Formula & Theory & Remark & Static dielectric constant \\
\hline
amorphous silicon tantalum zirconium oxynitride (Si0.79Ta0.12Zr0.09O0.804N0.837) & ML-DFT (r2SCAN) & a learned potential made the glass & 9.1 \\
amorphous Si44H36N20 at 2.264 g/cm³ & ML-DFT (r2SCAN) & a learned potential made the glass & 9.4 \\
a-In0.48Al0.32Sr0.2O1.4 & ML-DFT (r2SCAN) & a learned potential made the glass & 12.8 \\
a-TiZrOx (Ti:Zr = 76:24) & ML-DFT (r2SCAN) & a learned potential made the glass & 29.8 \\
a-Zr0.59La0.22Al0.19O1.79 & ML-DFT (r2SCAN) & a learned potential made the glass & 21.5 \\
amorphous Hf53Zr21Al18Ti8 oxide & ML-DFT (r2SCAN) & a learned potential made the glass & 18.9 \\
amorphous Ga81La19 oxide & ML-DFT (r2SCAN) & a learned potential made the glass & 13.8 \\
amorphous Pt48Si25Ge20Nb7 oxide & ML-DFT (r2SCAN) & a learned potential made the glass & 9.0 \\